Compound, Method, Remark, E_form [eV atom⁻¹]
melt-quenched amorphous Si0.66La0.19Zr0.15O1.905, ML-r²SCAN+rVV10, a learned potential made the glass, -3.23
amorphous Sn29Si27Fe26In18 oxide, ML-r²SCAN+rVV10, a learned potential made the glass, -2.17